Crystal & Space group & Method & Imaginary dielectric function ε$_{2}$ (interband only) at 1.5 eV \\
\hline
intermetallic Ca$_{2}$Ag$_{2}$In$_{3}$ & C2/m, #12 & ML-r2SCAN & 25 \\
intermetallic Rh$_{2}$Ga$_{5}$ & C2/c, #15 & ML-r2SCAN & 28 \\
Pd4PtLa7 & P-3m1 & ML-r2SCAN & 22 \\
intermetallic Ir$_{7}$Zn & Fm$\bar{3}$m, #225 & ML-r2SCAN & 39 \\
intermetallic La$_{3}$Mg$_{11}$In$_{10}$Ga & Pmmm, #47 & ML-r2SCAN & 36 \\
intermetallic TmTh$_{5}$Ir$_{2}$Ru$_{7}$ & C2, #5 & ML-r2SCAN & 34 \\
silver arsenide Ag$_{2}$As & Pnma, #62 & ML-r2SCAN & 16 \\
intermetallic CaAc$_{4}$Zn$_{2}$ & R$\bar{3}$m, #166 & ML-r2SCAN & 28 \\